Properties predicted by machine learning for known or invented materials.

| Compound | Space group | Method | Universal anisotropy index A^U |
|---|---|---|---|
| GaSeS | P21/c | ML-r2SCAN | 2.63 |
| AgCdPd2 | I4/mmm | ML-r2SCAN | 1.87 |
| Hf6MnSb2 | P-62m | ML-r2SCAN | 0.45 |
| Ge3NiPd4 | Pm | ML-r2SCAN | 1.14 |
| B2RhSc3 | Pnma | ML-r2SCAN | 0.52 |
| IrRhV2 | Amm2 | ML-r2SCAN | 0.29 |
| MoO6SnZr | P42nm | ML-r2SCAN+U | 1.51 |
| SrSc5Ga2Ge6Rh12 | P1 | ML-r2SCAN | 0.35 |